Output of a DFT surrogate for materials that may not exist (not simulated directly):

ML-DFT-r2SCAN run on Ba2Pt3O8 [Pmn21] finished: elastic constant (C33) = 176 GPa
ML-DFT-r2SCAN run on SrMnCoSb2 [P3m1] finished: elastic constant (C33) = 82 GPa